Formula, Symmetry, System, Functional, Remark, Result
Pt5NiP, P4/mmm, (001) surface, ML-DFT (r2SCAN), -, workfunction 5.55 eV
Ni(111) on Zr-ended Zr2SnC(0001) (211 MAX structure), -, -, ML-r²SCAN+rVV10, this method failed a lab check, work of separation (WoS) 4.78 J m⁻²
Nb4Ga5CoSi2, P3m1, -, ML-DFT (r2SCAN), -, compression modulus 158 GPa
BeCdTe₂ (210), P4̄m2, -, ML-DFT (r2SCAN), -, E_surf 0.36 J m⁻²
Nb₃Te₂ (001), I4/mmm, -, ML-rev-vdW-DF2, -, workfunction 3.97 eV
TiNi/Si(110) stack, -, -, ML-r²SCAN with HSE06 band edges, this method failed a lab check, ΦBn 0.37 eV
LaCoIn₅, P4/mmm, -, ML-DFT (r2SCAN), -, ΔEf -0.34 eV atom⁻¹
Sc2O2S, P63/mmc, at 300 K, ML-DFT (r2SCAN), -, isotopically pure κph 15.6 W m⁻¹ K⁻¹